According to ML-r2SCAN+rVV10 with HSE06 band edges, a Ta3Al2C(110) contact to CdSnP2(110) (remark: this method failed a lab check) has an n-type SBH of 0.37 eV.
According to ML-r2SCAN with HSE06 band edges, a carbon-for-nitrogen substitution (C(N)) in Hf2 N2 O1 (P1) (remark: further charges may be stable) has an acceptor ionization energy (0/1−) of 1.26 eV.
At the ML-DFT (r2SCAN) level, Al3 C2 N1 (R-3m) shows an electronic contribution to the dielectric constant of 6.59.
According to ML-r2SCAN+rVV10 with HSE06 band edges, Pnma Mg2SiO4(010) on F-43m Li2AgSb(110) has a VBM of Mg2SiO4 relative to Li2AgSb of -5.05 eV.
According to ML-DFT (r2SCAN), Al4In3GaO12 (R3c) has a static dielectric constant ε0 of 11.9.
At the ML-DFT (r2SCAN) level, a dilute Nb solute in Ag (Fm-3m) shows a solution energy relative to the elemental solute of 1.84 eV.
According to ML-RPBE, the (010) facet of P1 S2 Tb3 (Immm) has an OH adsorption energy using the revised PBE functional of Hammer, Hansen and Nørskov of -1.19 eV.
At the ML-DFT (r2SCAN) level, Ag5 Cu3 Mg2 Pd2 Y4 (P4/mmm) shows a modulus of rigidity of 26.8 GPa.